# Learned estimates of DFT results for known or invented materials

Task: estimate the ML-PBEsol+SOC result for orthorhombic FePt5 (Cmmm).
Answer: electron-phonon resistivity at 300 K 14.2 μΩ·cm

Q: What does ML-r2SCAN give for tetragonal ordered LiAl0.5Ga0.5H8N4 (P-4)?
A: The electronic dielectric constant is 2.54.